Neural-network predictions for possibly hypothetical materials

[ML-hybrid DFT (HSE06)] Hf₃CuTe₂ (P2/m, No. 10): largest atomic moment = 0.16 μB
[ML-r2SCAN+rVV10] La2O2(TeO3) (Aem2): cohesive energy with spin-orbit coupling = 5.9 eV/atom
[ML-DFT (r2SCAN)] Ti9Nb4Al11 (Cmmm): reflectance (650 nm) = 57 %
[ML-DFT (r2SCAN)] EuYNbSi₃ (P4/m, No. 83): reflectance (650 nm) = 47 %
[ML-r2SCAN+U] Cr₃La(AlO₃)₄ (C2, No. 5): electron density of states mass = 6 m_e
[ML-DFT (r2SCAN)] Mg₄ZnCu₅ (P-1, No. 2): sunlight absorbed by an opaque piece = 19 %
[ML-r2SCAN+rVV10] amorphous Hf44Ta23La17Si16 oxide (remark: a learned potential made the glass): mean coordination of the cations = 6.0
[ML-hybrid DFT (HSE06)] GeBeS₂ (Pmc2₁, No. 26): electronic polarisability = 12 Å³ per formula unit
[ML-r2SCAN+rVV10] Y₆Sc₄Tl₃Sb₃ (P2/m, No. 10): states at Fermi level = 0.50 per eV per atom
[ML-r2SCAN + spin-orbit coupling] CaMgP₂S₇ (P-1, No. 2): valence spin splitting coefficient α = 0.000 eV Å
[ML-DFT (r2SCAN)] Ti₃GeCrN (P-3m1, No. 164): rms Fermi velocity = 2.4 ×10⁵ m/s
[ML-DFT (r2SCAN)] KTlGa₂F₈ (I-4, No. 82): density = 4.5 g/cm³
[ML-r2SCAN and r2SCAN+rVV10] K₃SbSe₄ (Cmc2₁, No. 36): ionic permittivity = 3.8
[ML-r2SCAN+rVV10 shifted to the HSE06 gap] C₉H₁₂P₂O₆ (P1, No. 1): birefringence at 589 nm = 0.13
[ML-DFT (r2SCAN)] ZrMnC (P-62m, No. 189): magnetic moment = 0.81 μB per atom
[ML-DFT (r2SCAN)] Mg₅Zn₄In (P4/mmm, No. 123): states at Fermi level = 0.32 per eV per atom
[ML-DFT (r2SCAN)] DyInCoNi6Pt7 (P-3m1): interband ε2 (1 eV) = 45
[ML-DFT (r2SCAN)] CdBeO2 (I-42d): vibrational free energy (200 K) = 68 meV/atom
[ML-DFT (r2SCAN)] HfZn₆PdAu₅ (R-3m, No. 166): lowest plasmon = 12 eV
[ML-r2SCAN+rVV10] Bi2O2(TiO3) (Aem2): estimated gap slope with log volume = 3.0 eV
[ML-r2SCAN+rVV10 shifted to the HSE06 gap] K₃NaZr₂Te₆ (C2/m, No. 12): onset of direct absorption at 1 per μm = 1.7 eV
[ML-r2SCAN+U] FeVPaO₆ (P4₂nm, No. 102): estimated gap slope with log volume = 1.2 eV
[ML-DFT (r2SCAN)] Ba₃CuPoO₆ (C2/c, No. 15), calculated at 300 K: median lifetime (heat carriers) = 12 ps
[ML-DFT (r2SCAN)] Na3Mg4Ni2Bi3O12 (Pmmm): Debye temperature of the mean phonon frequency = 600 K
[ML-DFT (r2SCAN)] Na₃V₂CrSnSe₈ (P-4n2, No. 118): volume = 24 Å³ per atom
[ML-r2SCAN+rVV10] Rb₅La₅Te₄S₆ (P6₃/mmc, No. 194): density = 4.5 g/cm³
[ML-DFT (r2SCAN)] Mg2ZrSc2NbAl2 (Pmmm): colour CIELAB (L*) = 79
[ML-r2SCAN+rVV10 with HSE06 band edges] P31c Si3N4(10-10) on Pna21 BiInO3(010): conduction offset (film less substrate) = 3.1 eV
[ML-DFT (r2SCAN)] Ca₃RhN₃ (P6₃/m, No. 176): lowest plasma frequency = 0.9 eV
[ML-DFT (r2SCAN)] Cr₂GaAl (P4/mmm, No. 123): reflectance (dip in reflectance) = 45 %
[ML-r2SCAN+rVV10 with HSE06 band edges] Cs₂SnTeS₂ (Imm2, No. 44), Te_S, defect formation energy minimized over growth conditions (remark: further charges may be stable): formation energy with Fermi level at valence band top (charge +1) = 0.0 eV
[ML-r2SCAN+rVV10] GaCrS₃ (Cmc2₁, No. 36): elastic constant (C33) = 135 GPa